These calculated values have been blurred a little, so none is exact.

For Sb in the Co matrix (T = 650 K), the grain boundary segregation energy for the lowest-energy site expected from approximate r2SCAN is -1.4 eV.
Going by approximate r2SCAN, the grain boundary segregation energy for the lowest-energy site for Pb in the Cu matrix (T = 700 K) should be -1.27 eV.
For a system consisting of Cu in Mo at 400 K, the approximate r2SCAN grain boundary segregation energy for the lowest-energy site is about -1.46 eV.
Q: What is the approximate r2SCAN grain boundary segregation energy for the lowest-energy site for Ta in the Pt matrix (T = 500 K)? A: about -0.38 eV.
For Sb in the W matrix (T = 400 K), approximate r2SCAN gives the grain boundary segregation energy for the lowest-energy site as about -2.4 eV.
Note that the approximate r2SCAN grain boundary segregation energy for the lowest-energy site for Pb in the Al matrix (T = 800 K) is about -1.55 eV.
[approximate r2SCAN] The grain boundary segregation energy for the lowest-energy site for Mo in the Ti matrix (T = 550 K) is -0.8 eV.
We consider Hg in the Mo matrix (T = 650 K), for which the approximate r2SCAN grain boundary segregation energy for the lowest-energy site is about -1.80 eV.
The approximate r2SCAN prediction for the grain boundary segregation energy for the lowest-energy site of Ni in Ir at 850 K is -0.30 eV.
With approximate r2SCAN, the grain boundary segregation energy for the lowest-energy site for Pt in Au at 850 K is about -0.23 eV.
Note that the approximate r2SCAN grain boundary segregation energy for the lowest-energy site for H in the Ag matrix (T = 400 K) is about -0.5 eV.
Result for Ta in the Pd matrix (T = 600 K), approximate r2SCAN level, grain boundary segregation energy for the lowest-energy site: about 0.0 eV.
